This document contains no calculations or measurements, only machine-learned estimates of what each named method would give. Some random noise has been added.

When interstitial Nb placed at the ZrPt3-on-Ge(110) interface (remark: an idealized interface) is treated with ML-r2SCAN meta-GGA, the bulk-to-interface transfer energy (dopant energy at the best interface site minus that in the semiconductor) is about -2.9 eV.
Checked the ML-r2SCAN meta-GGA interfacial dopant segregation energy for the Li_i defect at the junction of Y5Si3 (Mn5Si3 type) and Ge(001) (remark: an idealized interface) and got -1.3 eV.
The ML-r2SCAN meta-GGA best-site segregation energy (interface minus semiconductor interior) for the Se_Si substitutional defect located at the Si(001)/ScPd2Ga boundary (remark: an idealized interface) is -1.79 eV.
For reference, the ML-r2SCAN meta-GGA segregation energy (energy change on moving the dopant from inside the semiconductor to its most stable interface site) for one Ge atom in place of a host Si atom at the Si(111) face beneath a layer of Os (remark: an idealized interface) is 0.2 eV.
For the interfacial segregation energy for interstitial vanadium sitting between the Sc film and the Ge(111) surface (remark: an idealized interface), the ML-r2SCAN meta-GGA value is -2.14 eV.
The ML-r2SCAN meta-GGA number for the interfacial dopant segregation energy of one B atom in place of a host Si atom at the interface of Si(110) with an overlayer of Y (remark: an idealized interface) is -1.4 eV.
